Machine-learning estimates, not calculations

Crystal	Method	Remark	Work of separation [J/m²]
Ta-ended Ta2N (10−11) covered by Au (001)	surrogate r2SCAN+rVV10	this method has passed no lab check, and failed one on pairs that react	4.2
Ca (111) deposited on PdSb2 (100)	surrogate r2SCAN+rVV10	-	2
SnTe (110) deposited on ScAuSn (110)	surrogate r2SCAN+rVV10	-	1.6
Pnma TiSi(210) on R-3c Al2O3(01-12)	surrogate r2SCAN+rVV10	this method failed a lab check: work of separation	1.4